These calculated values have been blurred a little, so none is exact

Q: What does approximate r2SCAN give for diffusion of interstitial Pd in monoclinic HfO₂ (+2 charge state)?
A: The Em in the (1 0 0) plane is 4.09 eV.